Estimates, from a fitted model

For each compound: ML-estimated forbidden gap [eV]; ML-estimated Debye temperature [K]; ML-estimated Young's modulus E [gigapascals]
SnEuNaO4: 3.5 392 135
CuI0.99Cl0.01: 3.0 165 38.1
LuCl0.7I0.3O (R-3m, no. 166): 5.1 223 67
Ga5Cd4RbTe12: 1.6 162 36.1
Ni6Cu3Zn2Er3S16: 0.9 300 91
AuMo2CsO8: 2.3 203 39.9
In4EuO7: 2.5 383 148
TiLi2SeO6: 3.6 571 149
Cs2In0.02Sn0.97I5.98 (Fm-3m, no. 225): 1.3 97.5 12.9
AgAl0.08Rh0.92O2: 1.8 300 109
LaTa0.6Nb0.4O4 (P2/c, no. 13): 4.2 404 164
ZnO0.5S0.5: 3.0 367 101
Ga5Zn4CsS12: 3.4 281 62
H2O8Sr5: 4.5 335 78
Ba2Bi6O11: 2.7 210 63
Ca3.26Tb0.74Bi3: 0.26 190 59
Rb2C2OF2: 4.0 210 23.7
Ag3SeI: 0.74 138 32.6
K0.9Li0.1ClO3: 7.9 255 22.7
LaAlSeSO: 2.8 295 99
BiSnRbS4: 1.7 181 32.9
InP0.35Sb0.65: 0.35 228 64
Ru2CoCa3O9: 0.72 456 159
Ag0.6K0.4RhS2O8: 2.2 364 76